Properties predicted by machine learning for materials that may not exist (not calculations):

When the (010) face of wolframite-type NbInO₄ (from the bulk band edges) is calculated with ML-r2SCAN, the ionization potential is 7.25 eV.

We ran ML-r2SCAN on the (100) surface of MgIn2S4 (space group C2/m) (from the bulk band edges) and found that its ionization potential is 6.69 eV.

When the (100) face of NiLaB₃O₇ (space group No. 67) (from the bulk band edges) is calculated with ML-r2SCAN, the ionization potential is 6.67 eV.

When the (2-10) face of B₂₀H₂₄Ge₂O₁₄Rb₂ (space group No. 2) (from the bulk band edges) is calculated with ML-r2SCAN+rVV10, the ionization potential is 6.28 eV.

When the (131) surface of GaSbO4 (space group Cmmm) (from the bulk band edges) is calculated with ML-r2SCAN, the ionization potential is 7.86 eV.

When the (001) face of LaBN₂ (space group No. 2) (from the bulk band edges) is calculated with ML-r2SCAN, the ionization potential is 3.70 eV.

We ran ML-HSE06 on the (001) face of Al₂CaO₄ (space group No. 62) (from the bulk band edges) and found that its ionization potential is 7.70 eV.

We ran ML-r2SCAN+U+rVV10 on the (0001) face of CdI2-type MnI₂ (from the bulk band edges) and found that its ionization potential is 6.30 eV.

When the (001) face of GaLaBaS₄ (space group No. 11) (from the bulk band edges) is calculated with ML-HSE06, the ionization potential is 3.90 eV.

We ran ML-r2SCAN+rVV10 on the (001) face of PuLi₂Rb₂Se₄ (space group No. 12) (from the bulk band edges) and found that its ionization potential is 2.83 eV.

When the (0001) face of Be₂AlO₃F (space group No. 167) (from the bulk band edges) is calculated with ML-HSE06, the ionization potential is 11.03 eV.

When the (100) face of NbNiSbO₆ (space group No. 102) (from the bulk band edges) is calculated with ML-r2SCAN+U, the ionization potential is 8.34 eV.

When the (11-1) surface of HCuCrF6 (space group C2/c) (from the bulk band edges) is calculated with ML-HSE06, the ionization potential is 9.05 eV.

We ran ML-HSE06 on the (110) surface of TiGeO4 (space group I41/amd) (from the bulk band edges) and found that its ionization potential is 9.01 eV.

When the (10-14) face of W₃RhScO₁₂ (space group No. 148) (from the bulk band edges) is calculated with ML-r2SCAN, the ionization potential is 7.33 eV.

We ran ML-HSE06 on the (010) face of WLuN₃ (space group No. 11) (from the bulk band edges) and found that its ionization potential is 5.86 eV.

We ran ML-r2SCAN on the (111) face of Y₃NS₃ (space group No. 14) (from the bulk band edges) and found that its ionization potential is 5.49 eV.

When the (100) face of ThOSe (space group No. 198) (from the bulk band edges) is calculated with ML-r2SCAN, the ionization potential is 5.39 eV.

We ran ML-r2SCAN+rVV10 on the (-112) face of ordered Sb₂Se₂.₆₂₅Te₀.₃₇₅ (space group No. 2) (from the bulk band edges) and found that its ionization potential is 5.32 eV.

When the (11-1) face of IrSi₂O₆ (space group No. 15) (from the bulk band edges) is calculated with ML-r2SCAN, the ionization potential is 6.96 eV.

When the (100) surface of Ba(SeCN)2 (space group C2/c) (from the bulk band edges) is calculated with ML-HSE06, the ionization potential is 6.99 eV.

We ran ML-r2SCAN on the (001) face of SnPr₂Si₂Se₈ (space group No. 9) (from the bulk band edges) (remark: 4f levels left out) and found that its ionization potential is 5.80 eV.

When the (0001) surface of BaNi(CO3)2 (space group R-3m) (from the bulk band edges) is calculated with ML-r2SCAN, the ionization potential is 4.12 eV.

When the (010) face of GaBa₃S₄Cl (space group No. 62) (from the bulk band edges) is calculated with ML-HSE06, the ionization potential is 4.42 eV.